Surrogate-model predictions

Compound	Symmetry	Case	Functional	Remark	Result
alpha-Al2O3	-	Al monovacancy and substitutional Li on the Al site side by side	estimated HSE06	shallow levels aren't counted	transition level below conduction band (0/-1) 6.5 eV
bixbyite Sc2O3	-	Cl on O's site next to Ge on Sc's site	ML-estimated HSE06	shallow levels aren't counted	CBM-referenced depth of ε(+2/0) 1.94 eV
monoclinic ZrO2	-	nearest-neighbor pair of a Cl atom occupying an O site and B at a Zr site	estimated HSE06	shallow levels aren't counted	E_C − ε(-1/-2) 0.17 eV
HfZrO4	Pc	nearest-neighbour pair of Ta substituting for Hf and one Mn atom in place of a host Zr atom, an ordered alloy	ML-estimated HSE06	shallow levels aren't counted	+1/0 level below the conduction band minimum 3.79 eV
HfO2	Pca21	La at a site normally held by Hf adjacent to As substituting for Hf	ML-estimated HSE06	shallow levels aren't counted	energy of the 0/-2 transition below the conduction band bottom 2.5 eV
hafnon, HfSiO4	-	Fe_Si-N_O complex	ML-estimated HSE06	shallow levels aren't counted	charge transition level (+3/+1) below the conduction band minimum 5.79 eV
2H-AlN	-	C substituting for N in the first coordination shell of the Re-on-Al substitution	estimated HSE06	shallow levels aren't counted	distance of the +1/0 level below the conduction band 2.53 eV
diamond cubic Si	Fd-3m	substitutional Pt on the Si site directly beside O on the Si sublattice	estimated HSE06	shallow levels aren't counted	E_C − ε(+2/+1) 0.99 eV
zinc-blende GaP	-	Ca_Ga-Cl_i pair	surrogate HSE06	shallow levels aren't counted	transition level below conduction band (0/-1) 0.77 eV
anatase TiO2	-	N_O-C_i complex	ML-predicted HSE06	shallow levels aren't counted	transition level below conduction band (+1/-1) 0.1 eV
cubic BN	-	nearest-neighbor pair of Mn replacing a B atom and an In_B substitution	estimated HSE06	shallow levels aren't counted	+2/+1 transition level relative to the CBM (downward) 5.07 eV
wurtzite BeO	-	B_Be substitutional defect immediately neighbouring Ca on the Be sublattice	surrogate HSE06	shallow levels aren't counted	charge transition level (-3/-4) below the conduction band minimum 0.62 eV
ZrSiO4	I41/amd	Cl interstitial and an interstitial H atom side by side	ML-estimated HSE06	shallow levels aren't counted	depth of the 0/-2 level below the CBM 1.22 eV
bulk 2H-WS2	-	Ba-on-W substitution and the Ge_W substitutional defect side by side	estimated HSE06	shallow levels aren't counted	depth of the 0/-1 level below the CBM 1.14 eV
crystalline InGaZnO4, with Ga and Zn ordered in rows	-	Al replacing a Ga atom beside Ag substituting for In	surrogate HSE06	shallow levels aren't counted	0/-1 thermodynamic level below the CBM 2.2 eV
wurtzite ZnO	-	O_Zn-C_i pair	estimated HSE06	shallow levels aren't counted	+1/0 thermodynamic level below the CBM 1.31 eV